{"compound": "In0.6875Al0.0625Ga0.25As0.625P0.375/HgxMg1−xSe (x = 0.375) heterostructure, (001) orientation, at the in-plane lattice constant of GaAs", "method": "ML-HSE06 + SOC", "remark": "this method failed a lab check", "electron barrier from the first layer into the second [eV]": -0.2}
{"compound": "Si1−xGex (x = 0.875)/Ge1−xSnx (x = 0.0625) heterostructure, (001) orientation, at the in-plane lattice constant of Si0.75Ge0.25", "method": "ML-HSE06 + SOC", "remark": "this method failed a lab check", "electron barrier from the first layer into the second [eV]": 0.0}
{"compound": "GaAs1−xSbx (x = 0.25)/GaAs1−xPx (x = 0.25) heterostructure, (001) orientation, at the in-plane lattice constant of GaAs", "method": "ML-HSE06 + SOC", "remark": "this method failed a lab check", "electron barrier from the first layer into the second [eV]": 0.1}
{"compound": "Zn0.9375Mg0.0625S0.25Se0.625Te0.125/In0.8125Al0.1875As0.8125Sb0.1875 on Zn0.625Cd0.375S0.125Se0.875(110)", "method": "ML-HSE06 + SOC", "remark": "this method failed a lab check", "electron barrier from the first layer into the second [eV]": -0.3}
{"compound": "InxAl1−xSb (x = 0.125)/MgS0.0625Se0.4375Te0.5 heterostructure, (110) orientation, at the in-plane lattice constant of CdSe", "method": "ML-HSE06 + SOC", "remark": "this method failed a lab check", "electron barrier from the first layer into the second [eV]": 0.0}
{"compound": "Al0.4375Ga0.5625As0.4375Sb0.5625/In0.5625Al0.25Ga0.1875As0.8125P0.1875 on InP(001)", "method": "ML-HSE06 + SOC", "remark": "this method failed a lab check", "electron barrier from the first layer into the second [eV]": -0.6}
{"compound": "In0.3125Al0.6875As0.1875P0.8125/GaAs heterostructure, (001) orientation, at the in-plane lattice constant of AlAs", "method": "ML-HSE06 + SOC", "remark": "this method failed a lab check", "electron barrier from the first layer into the second [eV]": -0.1}
{"compound": "In0.1875Al0.6875Ga0.125As0.5Sb0.5/In0.625Al0.3125Ga0.0625As heterostructure, (001) orientation, at the in-plane lattice constant of InSb", "method": "ML-HSE06 + SOC", "remark": "this method failed a lab check", "electron barrier from the first layer into the second [eV]": -0.6}
{"compound": "In0.0625Al0.5625Ga0.375As/InxGa1−xAs (x = 0.125) heterostructure, (110) orientation, at the in-plane lattice constant of GaAs", "method": "ML-HSE06 + SOC", "remark": "this method failed a lab check", "electron barrier from the first layer into the second [eV]": -0.4}
{"compound": "CdSe1−xTex (x = 0.9375)/ZnxCd1−xTe (x = 0.3125) heterostructure, (001) orientation, at the in-plane lattice constant of CdTe", "method": "ML-HSE06 + SOC", "remark": "this method failed a lab check", "electron barrier from the first layer into the second [eV]": 0.2}
{"compound": "Al0.125Ga0.875As0.4375P0.5625/GaAs on In0.1875Al0.8125As(001)", "method": "ML-HSE06 + SOC", "remark": "this method failed a lab check", "electron barrier from the first layer into the second [eV]": -0.2}
{"compound": "In0.375Al0.4375Ga0.1875P/InxAl1−xAs (x = 0.3125) heterostructure, (110) orientation, at the in-plane lattice constant of ZnTe", "method": "ML-HSE06 + SOC", "remark": "this method failed a lab check", "electron barrier from the first layer into the second [eV]": 0.2}
{"compound": "AlSb/Ge heterostructure, (001) orientation, at the in-plane lattice constant of Si", "method": "ML-HSE06 + SOC", "remark": "this method failed a lab check", "electron barrier from the first layer into the second [eV]": 0.3}
{"compound": "Si0.21875Ge0.78125/Si0.3125Ge0.6875 on Si0.75Ge0.25(001)", "method": "ML-HSE06 + SOC", "remark": "this method failed a lab check", "electron barrier from the first layer into the second [eV]": 0.0}
{"compound": "MgS1−xTex (x = 0.5625)/AlAs1−xSbx (x = 0.6875) heterostructure, (001) orientation, at the in-plane lattice constant of InP", "method": "ML-HSE06 + SOC", "remark": "this method failed a lab check", "electron barrier from the first layer into the second [eV]": -0.1}
{"compound": "In0.5625Ga0.4375As/In0.125Al0.875Sb on AlSb(001)", "method": "ML-HSE06 + SOC", "remark": "this method failed a lab check", "electron barrier from the first layer into the second [eV]": 1.4}